Estimated by a model fitted to DFT

Calculations on Cmcm YGe(001) on P42/nmc HfO2(100) with estimated r2SCAN+rVV10 (remark: this method failed a lab check: work of separation) yield a work of interfacial separation of 1.8 J m⁻².

Calculations on TiAl(101) on CdF2(110) (fluorite structure) with estimated r2SCAN+rVV10 (remark: this method failed a lab check: a work of adhesion's change between two substrates) yield a work of separation (WoS) of 2.13 J m⁻².

Calculations on the MnPS<sub>3</sub> (001)/TbVO<sub>4</sub> (110) interface with estimated r2SCAN+rVV10 yield a work of interfacial separation of 0.37 J m⁻².

Calculations on the Ca<sub>4</sub>P<sub>2</sub>O (101)/Ag<sub>2</sub>ZnSiS<sub>4</sub> (010) interface with estimated r2SCAN+rVV10 yield a work of interfacial separation of 0.99 J m⁻².

Calculations on the MoP (0001)/Si (100) interface with estimated r2SCAN+rVV10 (remark: this method failed a lab check: work of separation) yield a work of interfacial separation of 4.31 J m⁻².

Calculations on I4/mmm HfH2(101) on P-6m2 ZrTe(10-10) with estimated r2SCAN+rVV10 yield a work of interfacial separation of 0.98 J m⁻².

Calculations on the Co<sub>2</sub>AlSi<sub>2</sub> (11-20)/LuIr<sub>2</sub> (110) interface with estimated r2SCAN+rVV10 yield a work of interfacial separation of 4.11 J m⁻².

Calculations on the NiB (010)/OsSb<sub>2</sub> (101) interface with estimated r2SCAN+rVV10 (remark: this method failed a lab check: work of separation) yield a work of interfacial separation of 2.34 J m⁻².

Calculations on RuAl (110) on top of B-terminated W<sub>2</sub>B (001) with estimated r2SCAN+rVV10 (remark: this method has passed no lab check, and failed one on pairs that react) yield a work of separation (WoS) of 4.36 J m⁻².

Calculations on Pm-3m Sc3InN(110) on P42/nmc HfO2(100) with estimated r2SCAN+rVV10 (remark: this method failed a lab check: work of separation) yield a work of interfacial separation of 2.14 J m⁻².

With estimated r2SCAN+rVV10, we obtain for the Tc (0001)/BaCu<sub>2</sub>Se<sub>2</sub> (001) interface (remark: this method failed a lab check: work of separation) a work of interfacial separation of 2.68 J m⁻².